These calculated values have been blurred a little, so none is exact

monoclinic HfO2 (space group P21/c), Mg on Hf's site next to a vacancy of O by approximate HSE06 → acceptor ionization energy (0/1-) 4.84 eV
4H-SiC (space group P6₃mc), Ge_Si–O_C complex by approximate HSE06 → binding energy (Ge_Si⁰ + O_C⁰ ⇌ (Ge_Si-O_C)⁰, energy cost of separating the pair) -0.1 eV
wurtzite GaN (space group P63mc), Si on Ga's site next to a vacancy of Ga by approximate HSE06 → binding energy (Si_Ga¹⁺ + V_Ga⁰ ⇌ (Si_Ga-V_Ga)¹⁺, energy cost of separating the pair) 0.41 eV
α-Al₂O₃, V_Al–Hᵢ complex by approximate HSE06 (remark: the host may rearrange around v_Al–H_i(-4); v_Al–H_i(-4) may not be converged) → charge-state transition level (2-/4-) under the CBM 1.26 eV
low quartz (SiO₂), F_O–Hᵢ complex by approximate HSE06 (remark: the host may rearrange around F_O(0)) → binding energy (neutral pair from neutral constituents, energy cost of separating the pair) 5.16 eV
wurtzite AlN, Li_Al–S_N complex by approximate HSE06 → charge-state transition level (2+/1+) referenced to the VBM 0.38 eV
CaF₂ (space group Fm3̄m), La_Ca–La_Ca complex by approximate HSE06 → binding energy (La_Ca⁰ + La_Ca⁰ ⇌ (La_Ca-La_Ca)⁰, energy cost of separating the pair) 0.85 eV
beta-Ga₂O₃ (space group C2/m), Al_Ga–Be_Ga complex by approximate HSE06 → charge-state transition level (1+/0) referenced to the VBM 0.66 eV
Si-I, N_Si–Hᵢ complex by approximate HSE06 → binding energy (neutral pair from neutral constituents, energy cost of separating the pair) 2.96 eV
monoclinic ZrO₂ (space group P2₁/c), Ge_Zr–V_Zr complex by approximate HSE06 (remark: the host may rearrange around Ge_Zr–v_Zr(-2); Ge_Zr–v_Zr(-4) may not be converged) → charge-state transition level (2-/4-) under the CBM 3.14 eV
InGaZnO4 (space group P2/m), Li on Zn's site next to Si on Ga's site, an ordered alloy by approximate HSE06 → binding energy (Li_Zn¹⁻ + Si_Ga¹⁺ ⇌ (Li_Zn-Si_Ga)⁰, energy cost of separating the pair) 0.54 eV
cubic GaAs, Cu_Ga–Si_Ga complex by approximate HSE06 → binding energy (Cu_Ga¹⁻ + Si_Ga¹⁺ ⇌ (Cu_Ga-Si_Ga)⁰, energy cost of separating the pair) 0.43 eV